# Properties predicted by machine learning (not simulated directly)

Task: estimate the ML-r2SCAN meta-GGA result for Ni₅Nb₆Pt (Immm).
Answer: estimated band gap 0.0 eV

Q: What does ML-r²SCAN+rVV10 give for Pd(111) on Si-ended V3Si(111) (A15 structure) (remark: this method failed a lab check)?
A: The work of separation is 4.5 J/m².

Q: What does ML-r2SCAN meta-GGA give for the (10-1) face of K₃GaV₂O₈ (P2₁/m) (from the bulk band edges)?
A: The ionization potential is 6.2 eV.

Q: What does ML-r²SCAN+rVV10 give for tetragonal Y₂BiO₂(001) covered by hexagonal NiAs(10-10), fit 2 (remark: this method failed a lab check)?
A: The work of separation is 2.4 J/m².

Q: What does ML-r2SCAN meta-GGA give for the (021) face of La₂GaN (Cmcm)?
A: The work function is 2.5 eV.

Q: What does ML-r2SCAN meta-GGA give for Hf₃₇La₄₅Ti₁₈ glass (remark: a learned potential made the glass)?
A: The formation energy is 0.2 eV/atom.

Q: What does ML-r²SCAN+rVV10 with HSE06 band edges give for a cubic MgS(100)/trigonal CaSb₂O₆(11-20) heterostructure?
A: The valence offset (film less substrate) is 2.2 eV.

Task: estimate the ML-r2SCAN meta-GGA result for PrPtF7 (P21/c).
Answer: formation energy -2.8 eV per atom

Task: estimate the ML-r2SCAN meta-GGA result for a neutral Ag vacancy (VAg) in TaSi₄Ag₅ (Amm2) (Ag-rich conditions).
Answer: formation energy 0.3 eV

Q: What does ML-vdW-DF3-opt2 give for GaAsTe (R-3m)?
A: The estimated band gap is 0.0 eV.

Q: What does ML-r²SCAN+rVV10 give for tetragonal PbTiO₃(100) covered by hexagonal LaCu₂(0001) (remark: this method failed a lab check)?
A: The work of separation is 2.2 J/m².

Q: What does ML-r2SCAN meta-GGA give for the (130) face of Zn₉Sb₂S₆ (Cmcm)?
A: The ionization potential is 5.0 eV.

Task: estimate the ML-r²SCAN+rVV10 with HSE06 band edges result for a zinc-blende ZnTe(110)/hexagonal ZnO(10-10) heterostructure.
Answer: valence offset (film less substrate) 1.9 eV

Q: What does ML-r²SCAN+rVV10 give for the YAlO₃(100) (orthorhombic perovskite type)–Fe(110) interface (remark: this method failed a lab check)?
A: The work of separation is 1.7 J/m².

Q: What does ML-r²SCAN+rVV10 give for AgSnF₃ (R3c)?
A: The mean electron effective mass is 1.0 electron masses.

Task: estimate the ML-r2SCAN meta-GGA result for a neutral Ge vacancy (VGe) in Zn₃Ag₁₂Ge₉Rh (I4/mmm) (Ge-rich conditions).
Answer: formation energy 0.1 eV

Q: What does ML-r2SCAN meta-GGA give for MgLa2S4 (Pnma)?
A: The formation energy is -2.2 eV per atom.

Task: estimate the ML-r2SCAN meta-GGA result for AgNiZn4 (Pmma).
Answer: plasma frequency 6.5 eV

Q: What does ML-r2SCAN meta-GGA give for Y8HfMn7Ge16 (R3m)?
A: The estimated band gap is 0.0 eV.

Q: What does ML-r2SCAN meta-GGA give for Zn₃InGaO₆ (R3m)?
A: The electronic permittivity by r2SCAN is 4.1.

Q: What does ML-r2SCAN meta-GGA give for TmLaN2 (R-3m)?
A: The electronic permittivity is 10.

Q: What does ML-r²SCAN with HSE06 band edges give for an Y-on-Ce substitution (YCe) in Ce₂MnSe₄ (Pc) (growth conditions giving the lowest defect formation energy) (remark: further charges may be stable)?
A: The formation energy with Fermi level in mid gap is 0.5 eV.

Q: What does ML-r2SCAN meta-GGA give for amorphous Ge33Sb12S18Te37 (remark: a learned potential made the glass)?
A: The static dielectric constant is 29.

Task: estimate the ML-r2SCAN meta-GGA result for K2Mg(NH2)4 (P3m1).
Answer: bulk modulus 18 GPa